Formula  Theory  Remark  Work of interfacial separation [J m-2]
cubic Mo3Ga (111) on cubic MgAl2O4 (110), coincidence cell 2  ML-r2SCAN+rVV10  this method failed a lab check  1.98
cubic Bi12GeO20 (110) on tetragonal ZnGeP2 (110)  ML-r2SCAN+rVV10  this method failed a lab check  0.81